tetragonal LaNaOTe (P4/nmm) by ML-r2SCAN meta-GGA → vibrational free energy (200 K) 7.3 meV/atom